Crystal, Space group, System, Theory, Remark, Ionization energy [eV]
LiGdSeS, P1, "(10-1) surface, from the bulk band edges", ML-r²SCAN, -, 5.5
Al1 N4 P1 Zn2, No. 82, "(100) face, from the bulk band edges", ML-r²SCAN, -, 6.5
Ba3Sr9Hf2Zr6O28, P21212, "(001) surface, from the bulk band edges", ML-HSE, -, 5.1
PtSe2, C2/c, "(111) surface, from the bulk band edges", ML-r2SCAN+rVV10, -, 5.5
Ba1 Co2 O4, No. 59, "(201) face, from the bulk band edges", ML-HSE, -, 5.5
DyAl(BO3)2, R-3, "(10-14) surface, from the bulk band edges", ML-HSE, 4f levels left out, 8.4
Rb4Al2S5, Pna21, "(130) surface, from the bulk band edges", ML-r2SCAN+rVV10, -, 4.1
Ge7 Hg14 Se2 Te29, No. 164, "(0001) face, from the bulk band edges", ML-r2SCAN+rVV10, -, 5.4
ordered Ba0.5Ca0.5F2, No. 36, "(150) face, from the bulk band edges", ML-r²SCAN, -, 7.7
SrY2F8, P4/mmm, "(111) surface, from the bulk band edges", ML-HSE, -, 9.9
O3 Os1 Y1, No. 57, "(110) face, from the bulk band edges", ML-r²SCAN, -, 4.1
Al2 In4 P12 Sr9, No. 2, "(010) face, from the bulk band edges", ML-HSE, -, 3.5
FeSbSe, P21/c, "(100) surface, from the bulk band edges", ML-HSE, -, 5.3
BiMnO4, Cmcm, "(001) surface, from the bulk band edges", ML-r2SCAN+U, -, 5.8
C16 Pd1 Si15, No. 8, "(110) face, from the bulk band edges", ML-r²SCAN, -, 5.4
Be1 Cs2 Ge1 Te4, No. 9, "(010) face, from the bulk band edges", ML-r2SCAN+rVV10, -, 4.1
Al2 O12 Se4 Zn1, No. 7, "(10-1) face, from the bulk band edges", ML-HSE, -, 8.1
Ti3N4, C2/m, "(001) surface, from the bulk band edges", ML-r²SCAN, -, 5.6
La2 Li1 O6 Ta1, No. 146, "(2-1-13) face, from the bulk band edges", ML-r2SCAN+rVV10, -, 6.4
Ta2NbVO10, P21/c, "(11-2) surface, from the bulk band edges", ML-r²SCAN, -, 8.7
Al1 Mg1 Na3 O10 Rh1, No. 74, "(001) face, from the bulk band edges", ML-r²SCAN, -, 5.0
Mo1 O6 Tl2, No. 150, "(10-10) face, from the bulk band edges", ML-HSE, -, 8.4
TiPN3, C2/c, "(010) surface, from the bulk band edges", ML-r²SCAN, -, 6.2
Ag2 Cu2 O6 W1, No. 12, "(110) face, from the bulk band edges", ML-HSE, -, 6.5
C6H4O2N2, P-1, "(010) surface, from the bulk band edges", ML-HSE, -, 6.3
Ba1 Ga2 Se2 Te2, No. 66, "(111) face, from the bulk band edges", ML-HSE, -, 5.8
ordered Cd0.6Hg0.4Se, No. 119, "(100) face, from the bulk band edges", ML-r2SCAN+rVV10, -, 5.7
Sr2Cu3O4Cl2, I4/mmm, "(103) surface, from the bulk band edges", ML-r²SCAN, -, 4.3
F1 Mn1 Sb1 Sr1, No. 129, "(100) face, from the bulk band edges", ML-r²SCAN, -, 3.6
P4 S13 V2, No. 2, "(110) face, from the bulk band edges", ML-HSE, -, 6.8
F7 La1 Si1, No. 14, "(10-1) face, from the bulk band edges", ML-HSE, -, 11.2
Li1 O6 Sr3 Ta1, No. 167, "(11-20) face, from the bulk band edges", ML-r²SCAN, -, 3.8